Within ML-r2SCAN+rVV10, tetragonal BaAl2Te4(100)/cubic LaPd3(110) (remark: this method failed a lab check) is found to have an ideal work of separation of 1.47 J m-2.
Within ML-r2SCAN+rVV10, hexagonal AuSn(10-10)/orthorhombic Na2PtO2(001) (remark: this method failed a lab check) is found to have an ideal work of separation of 0.62 J m-2.
I-42d CuBSe2(103) on Pm-3m Sc3InN(111) was studied in ML-r2SCAN+rVV10 (remark: this method failed a lab check), where its ideal work of separation equals 2.39 J m-2.
Within ML-r2SCAN+rVV10, cubic ZrMo2(110)/orthorhombic ZnAs(010) (remark: this method failed a lab check) is found to have an ideal work of separation of 3.18 J m-2.
Within ML-r2SCAN+rVV10, tetragonal ZnSiAs2(110)/zircon-type TaBO4(100) (remark: this method failed a lab check) is found to have an ideal work of separation of 0.99 J m-2.
Within ML-r2SCAN+rVV10, face-centered cubic Pt(110)/tetragonal Ba2HfS4(001) (remark: this method failed a lab check) is found to have an ideal work of separation of 1.86 J m-2.
Chevrel-phase Mo3Te4(10-11)/orthorhombic Cu3AsS4(110) was studied in ML-r2SCAN+rVV10 (remark: this method failed a lab check), where its ideal work of separation equals 0.47 J m-2.
rhombohedral As(0001)/SnSe(100) [Pnma] was studied in ML-r2SCAN+rVV10 (remark: this method failed a lab check), where its ideal work of separation equals 0.38 J m-2.
Within ML-r2SCAN+rVV10, C2/c Y2SiO5(10-1) on P63/mmc AuSn(10-11) (remark: this method failed a lab check) is found to have an ideal work of separation of 0.84 J m-2.
hexagonal WC(11-20)/monoclinic Pd5B2(11-1) was studied in ML-r2SCAN+rVV10 (remark: this method failed a lab check), where its ideal work of separation equals 3.92 J m-2.
Within ML-r2SCAN+rVV10, Pnma GdGaO3(100) on P3221 SiO2(01-11) (remark: this method failed a lab check) is found to have an ideal work of separation of 2.15 J m-2.
hexagonal InN(11-20)/orthorhombic PtSi(101), lattice match 3 was studied in ML-r2SCAN+rVV10 (remark: this method failed a lab check), where its ideal work of separation equals 2.33 J m-2.
Within ML-r2SCAN+rVV10, hexagonal Hf(0001)/cubic Fe(100) (remark: this method failed a lab check) is found to have an ideal work of separation of 4.21 J m-2.
Within ML-r2SCAN+rVV10, monoclinic MoTe2(001)/orthorhombic NiSi(011) (remark: this method failed a lab check) is found to have an ideal work of separation of 0.85 J m-2.
cubic LuPd(100)/monoclinic B2O3(100) was studied in ML-r2SCAN+rVV10 (remark: this method failed a lab check), where its ideal work of separation equals 0.85 J m-2.
tetragonal TiAlN2(001) [rock salt (100)]/monoclinic Ba3P14(010) was studied in ML-r2SCAN+rVV10 (remark: this method failed a lab check), where its ideal work of separation equals 1.00 J m-2.
Within ML-r2SCAN+rVV10, cubic SrTiO3(110)/cubic InSb(110) (remark: this method failed a lab check) is found to have an ideal work of separation of 0.50 J m-2.
Within ML-r2SCAN+rVV10, cubic ZrN(100)/tetragonal CuGaS2(110) (remark: this method failed a lab check) is found to have an ideal work of separation of 1.35 J m-2.
Within ML-r2SCAN+rVV10, fcc Cu(100)/orthorhombic ZrGe2(010) (remark: this method failed a lab check) is found to have an ideal work of separation of 2.97 J m-2.
Within ML-r2SCAN+rVV10, AlB2-type ThNi2(10-11)/cubic BaTe(100) (remark: this method failed a lab check) is found to have an ideal work of separation of 0.99 J m-2.
Within ML-r2SCAN+rVV10, Cm AlGa3N4(010) [wurtzite (11-20)] on Fm-3m Na2O(110) (remark: this method failed a lab check) is found to have an ideal work of separation of 1.63 J m-2.
rhombohedral BaTiO3(11-20)/orthorhombic ScAlN2(010) [wurtzite (10-10)] was studied in ML-r2SCAN+rVV10 (remark: this method failed a lab check), where its ideal work of separation equals 1.50 J m-2.
Within ML-r2SCAN+rVV10, tetragonal Nb3Si2(100)/cubic C(111) (remark: this method failed a lab check) is found to have an ideal work of separation of 5.16 J m-2.
P63/mmc MoS2(0001) on Cmc21 Bi2GeO5(100) was studied in ML-r2SCAN+rVV10 (remark: this method failed a lab check), where its ideal work of separation equals 0.34 J m-2.